{"compound": "tetragonal Cs3PdF5", "space_group": "P4/mbm", "method": "ML-r2SCAN", "high-frequency dielectric constant ε_∞": 2.4}
{"compound": "MgS0.3125Se0.1875Te0.5–Si1−xGex (x = 0.96875) heterointerface on GaAs(001)", "method": "ML-HSE06 + spin-orbit coupling", "remark": "this method failed a lab check", "electron barrier from the first layer into the second layer [eV]": -0.3}
{"compound": "MgGe7K16Cl32", "space_group": "C2/m", "method": "ML-HSEsol", "estimated VBM–CBM gap [eV]": 4.2}
{"compound": "Rb3(SiO3)F", "space_group": "R-3c", "system": "F vacancy", "method": "ML-r²SCAN with HSE06 band edges", "remark": "further charges may be stable", "(+/0) thermodynamic transition level above the valence band edge [eV]": 3.4}